Approximate values: calculated results with some random noise added.

Within approximate r2SCAN+rVV10 with HSE06 band edges, the φ$_{Bp}$ for tetragonal TaO$_2$(100) deposited on orthorhombic LaAsTe(001) (remark: this method failed a lab check: a barrier's change between two metals on one substrate) comes to 0.1 eV.
Using approximate HSE06, we find that the E$_b$ (neutral defects, energy cost of separating the pair) for the Ti-Hf pair (Ti$_{In}$–Hf$_{In}$) in c-indium oxide is 0.32 eV.
Approximate r²SCAN predicts the trap level E$_t$ − E$_v$ (-1/+1) for Ge at the Al position in wurtzite aluminum nitride to be 3.9 eV.
Using approximate r2SCAN+rVV10 with HSE06 band edges, we find that the valence band offset ΔE$_v$ (positive if lower in BiOCl) for BiOCl on MoSeTe (remark: this method failed a lab check: barrier for holes) is 3.2 eV.
Estimated work per unit area to separate the interface into two free surfaces for a film of cubic BP(110) on tetragonal TmOI(001) (approximate r2SCAN+rVV10): about 0.1 J/m2.
Method: approximate r2SCAN+rVV10 with HSE06 band edges; property: valence band offset ΔE$_v$ (positive if lower in ZrSe$_2$); structure: ZrSe2 on In2Se3-oct (remark: this method failed a lab check: barrier for holes); value: about -1.1 eV.
The minimum energy found with respect to the nearest pair for charge 0 and defect–defect distance 5.01 Å that approximate r²SCAN assigns to Be on Ga's site next to Te on As's site in CuAu-I ordered InGaAs2 (P-4m2, an ordered alloy) is 0.24 eV.
Q: What is the approximate r²SCAN segregation energy from bulk Si for P incorporated on Ge or Si sites at the boundary between the Si$_{0.5}$Ge$_{0.5}$ layer and the underlying Si(001) (0.84×10¹⁴ atoms/cm²) (remark: the alloy is an ordered stand-in)? A: -0.07 eV.
